Estimates, from a fitted model

ML-estimated Debye θ [kelvin]
CeAl2Rh2: 255
AlCa4N3: 482
Hf0.25Ti0.75As0.94: 377
Y2Ga12As7 (space group P6_3/m): 272
K3Nd3P2S11: 235
Pb1.39Bi0.61Pd: 155
GaFe11S: 374
Ga2Fe: 401
DySiPd: 299
Si4Rh: 503
TmPd2In: 233
V2Ge2O9: 452
Nb0.249Mo0.807Co1.7496Tb0.1944: 383
CeGa2Ni3: 347
DyFe2As: 313
Sr2Mn3P2O2 (space group I4/mmm): 308
KMn0.92Fe0.08PO4: 427
AlNiSb: 356
In2FeNiO6: 449
Ag2BrTi: 180
Si4Te2O: 228
Ba2CS: 180
In2Fe: 261
Ca4Mn7Sb2As6: 272
CeS2Ge2C: 294
SmMoClO4: 299
Er4Co13N4: 371
Pb1.91Bi0.09Co (space group I4/mcm): 178
SmAlS2O: 387
TaPtTe5: 166
MgZnPt2: 301
TiClSi3: 485